We used a machine-learned model to estimate what the named method would give for every value below; these are not calculations or measurements. Some random noise has been added.

The ML-predicted HSE06 number for the cumulative binding energy of a vacancy with one Se and one Ge on neighbouring lattice sites in silicon (remark: all defects neutral) is 3.05 eV.
The neutral-pair binding energy (positive when the pair is more stable than its separate neutral parts) for a complex of substitutional Cr on the Ge site and an interstitial Ag atom at nearest-neighbour separation in Ge (Fd-3m), according to ML-predicted HSE06, is 1.48 eV.
ML-predicted HSE06 | a single Mn interstitial held at a monovacancy with four N substituted in its first shell in Ge (Fd-3m) | interstitial detachment energy (cost of moving the added interstitial far from the cluster, all species neutral) | 1.29 eV
Evaluating the binding energy for B at a site normally held by Si and Mg substituting for Si side by side in Si (remark: all defects neutral) with ML-predicted HSE06 gives about 0.9 eV.
Q: What is the ML-predicted HSE06 binding energy (cost of moving the two defects far apart, all species neutral) for the Ta_i defect adjacent to one Pd atom in an interstitial position in Ge (Fd-3m)? A: 1.2 eV.
For N at a site normally held by Ge and an interstitial Pt atom side by side in SiGe (F-43m) (remark: all defects neutral), we find the ML-predicted HSE06 binding energy to be 1.8 eV.
At the ML-predicted HSE06 level, the trapping energy (energy released when the neutral cluster binds one more neutral interstitial) for one Cr atom in an interstitial position held at the Si4V complex in Ge is 3.8 eV.
The predicted defect-defect binding energy for the N_Si substitutional defect paired with an extra Sc atom between lattice sites at nearest-neighbour distance in silicon (remark: all defects neutral), using ML-predicted HSE06, is about 2.3 eV.
Result for a complex of C at an interstitial site and an interstitial Cr atom at nearest-neighbour separation in SiGe, ordered as zinc blende (the real alloy is random), ML-predicted HSE06 level, pair binding energy (neutral charge states, negative if unbound): 1.4 eV.
In this work, the interstitial detachment energy (cost of moving the added interstitial far from the cluster, all species neutral) for an interstitial O atom trapped by the Te4V cluster in silicon at the ML-predicted HSE06 level is about 0.9 eV.
Estimated interstitial trapping energy for an extra Cr atom between lattice sites bound to a cluster of one Sn substituted next to a vacancy in germanium (remark: all defects neutral) (ML-predicted HSE06): 2.87 eV.
